Values estimated by a neural network for known or invented materials (not first-principles results)

We ran an ML model of a dielectric-dependent hybrid + spin-orbit coupling on the junction between BaxSr1−xHfO3 (x = 0.5) and SrHfxTi1−xO3 (x = 0.75) (substrate: LaInO3(001)) (remark: this method failed a lab check) and found that its ΔEc (SrHf0.75Ti0.25O3 relative to Ba0.5Sr0.5HfO3) is -1.0 eV.
When the junction between β-Al0.5In0.25Ga1.25O3 and β-(AlxGa1−x)2O3 (x = 0.375) (substrate: β-AlGaO3(010)) is calculated with an ML model of a dielectric-dependent hybrid + spin-orbit coupling (remark: this method failed a lab check), the ΔEc (β-Al0.75Ga1.25O3 relative to β-Al0.5In0.25Ga1.25O3) is 0.6 eV.
We ran an ML model of a dielectric-dependent hybrid + spin-orbit coupling on LaGaO3/K0.5Na0.5NbO3 on KTaO3(001) (remark: this method failed a lab check) and found that its ΔEc (K0.5Na0.5NbO3 relative to LaGaO3) is -2.4 eV.
We ran an ML model of a dielectric-dependent hybrid + spin-orbit coupling on the junction between SrHfO3 and Sr0.5Ca0.5Zr0.5Ti0.5O3 (substrate: PrScO3(001)) (remark: this method failed a lab check) and found that its ΔEc (Sr0.5Ca0.5Zr0.5Ti0.5O3 relative to SrHfO3) is -1.5 eV.
We ran an ML model of a dielectric-dependent hybrid + spin-orbit coupling on LaAl0.25Sc0.75O3/CaHf0.25Sn0.75O3 on KNbO3(001) (remark: this method failed a lab check) and found that its ΔEc (CaHf0.25Sn0.75O3 relative to LaAl0.25Sc0.75O3) is -1.5 eV.
When NaTa0.5Nb0.5O3/SrTiO3 on KTaO3(001) is calculated with an ML model of a dielectric-dependent hybrid + spin-orbit coupling (remark: this method failed a lab check), the ΔEc (SrTiO3 relative to NaTa0.5Nb0.5O3) is 0.1 eV.
We ran an ML model of a dielectric-dependent hybrid + spin-orbit coupling on LiSbO3/KTa0.25Nb0.75O3 on KTaO3(001) (remark: this method failed a lab check) and found that its ΔEc (KTa0.25Nb0.75O3 relative to LiSbO3) is 0.2 eV.
When the junction between SrxCa1−xTiO3 (x = 0.5) and CaHfxSn1−xO3 (x = 0.75) (substrate: SrTiO3(001)) is calculated with an ML model of a dielectric-dependent hybrid + spin-orbit coupling (remark: this method failed a lab check), the ΔEc (CaHf0.75Sn0.25O3 relative to Sr0.5Ca0.5TiO3) is 2.5 eV.
We ran an ML model of a dielectric-dependent hybrid + spin-orbit coupling on the junction between LaScO3 and La0.5Bi0.5Al0.25Sc0.75O3 (substrate: BiAlO3(001)) (remark: this method failed a lab check) and found that its ΔEc (La0.5Bi0.5Al0.25Sc0.75O3 relative to LaScO3) is -1.6 eV.
When the junction between AgSbO3 and AgTaO3 (substrate: La0.5Y0.5Ga0.25Sc0.75O3(001)) is calculated with an ML model of a dielectric-dependent hybrid + spin-orbit coupling (remark: this method failed a lab check), the ΔEc (AgTaO3 relative to AgSbO3) is 2.2 eV.
We ran an ML model of a dielectric-dependent hybrid + spin-orbit coupling on SrHfO3/La0.5Bi0.5LuO3 on BaTiO3(001) (remark: this method failed a lab check) and found that its ΔEc (La0.5Bi0.5LuO3 relative to SrHfO3) is -1.0 eV.
When the junction between β-Al0.5In0.25Ga1.25O3 and β-AlxIn1−xGaO3 (x = 0.75) (substrate: β-AlLuO3(−201)) is calculated with an ML model of a dielectric-dependent hybrid + spin-orbit coupling (remark: this method failed a lab check), the ΔEc (β-Al0.75In0.25GaO3 relative to β-Al0.5In0.25Ga1.25O3) is 0.3 eV.
When the junction between PbSnO3 and K0.5Ag0.5Ta0.5Nb0.5O3 (substrate: KNb0.75Sb0.25O3(001)) is calculated with an ML model of a dielectric-dependent hybrid + spin-orbit coupling (remark: this method failed a lab check), the ΔEc (K0.5Ag0.5Ta0.5Nb0.5O3 relative to PbSnO3) is -0.3 eV.
We ran an ML model of a dielectric-dependent hybrid + spin-orbit coupling on the junction between PbHfO3 and SrxPb1−xSnO3 (x = 0.5) (substrate: LaScO3(001)) (remark: this method failed a lab check) and found that its ΔEc (Sr0.5Pb0.5SnO3 relative to PbHfO3) is -0.5 eV.
When the junction between LaScxIn1−xO3 (x = 0.75) and Ba0.5Ca0.5Hf0.75Ge0.25O3 (substrate: PbZr0.5Sn0.5O3(001)) is calculated with an ML model of a dielectric-dependent hybrid + spin-orbit coupling (remark: this method failed a lab check), the ΔEc (Ba0.5Ca0.5Hf0.75Ge0.25O3 relative to LaSc0.75In0.25O3) is -0.7 eV.
When the junction between Sr0.5Pb0.5Sn0.75Ti0.25O3 and LaLuO3 (substrate: SrZr0.25Sn0.75O3(001)) is calculated with an ML model of a dielectric-dependent hybrid + spin-orbit coupling (remark: this method failed a lab check), the ΔEc (LaLuO3 relative to Sr0.5Pb0.5Sn0.75Ti0.25O3) is 2.6 eV.
We ran an ML model of a dielectric-dependent hybrid + spin-orbit coupling on β-Al0.75In0.5Ga0.75O3/β-Al1.5In0.25Ga0.25O3 on β-Al0.5Ga1.5O3(010) (remark: this method failed a lab check) and found that its ΔEc (β-Al1.5In0.25Ga0.25O3 relative to β-Al0.75In0.5Ga0.75O3) is 1.1 eV.
We ran an ML model of a dielectric-dependent hybrid + spin-orbit coupling on β-AlGaO3/β-AlIn0.25Ga0.75O3 on β-Al1.25In0.25Ga0.5O3(010) (remark: this method failed a lab check) and found that its ΔEc (β-AlIn0.25Ga0.75O3 relative to β-AlGaO3) is -0.5 eV.
When the junction between β-Al0.25In0.25Ga1.5O3 and β-(AlxGa1−x)2O3 (x = 0.625) (substrate: β-Al0.5Ga1.5O3(−201)) is calculated with an ML model of a dielectric-dependent hybrid + spin-orbit coupling (remark: this method failed a lab check), the ΔEc (β-Al1.25Ga0.75O3 relative to β-Al0.25In0.25Ga1.5O3) is 1.0 eV.
We ran an ML model of a dielectric-dependent hybrid + spin-orbit coupling on the junction between KxAg1−xTaO3 (x = 0.5) and LaxBi1−xAlO3 (x = 0.5) (substrate: SrTiO3(001)) (remark: this method failed a lab check) and found that its ΔEc (La0.5Bi0.5AlO3 relative to K0.5Ag0.5TaO3) is 0.7 eV.
We ran an ML model of a dielectric-dependent hybrid + spin-orbit coupling on the junction between β-AlInxGa1−xO3 (x = 0.25) and β-Al1.25In0.25Ga0.5O3 (substrate: β-Al0.25Ga1.75O3(010)) (remark: this method failed a lab check) and found that its ΔEc (β-Al1.25In0.25Ga0.5O3 relative to β-AlIn0.25Ga0.75O3) is 0.1 eV.
When the junction between PbTiO3 and Ba0.5Ca0.5Zr0.25Hf0.75O3 (substrate: NdScO3(001)) is calculated with an ML model of a dielectric-dependent hybrid + spin-orbit coupling (remark: this method failed a lab check), the ΔEc (Ba0.5Ca0.5Zr0.25Hf0.75O3 relative to PbTiO3) is 2.1 eV.
When the junction between SrSnO3 and PbHfO3 (substrate: YInO3(001)) is calculated with an ML model of a dielectric-dependent hybrid + spin-orbit coupling (remark: this method failed a lab check), the ΔEc (PbHfO3 relative to SrSnO3) is 0.4 eV.
When β-In0.5Ga1.5O3/β-Al1.5In0.25Ga0.25O3 on β-Ga2O3(010) is calculated with an ML model of a dielectric-dependent hybrid + spin-orbit coupling (remark: this method failed a lab check), the ΔEc (β-Al1.5In0.25Ga0.25O3 relative to β-In0.5Ga1.5O3) is 1.5 eV.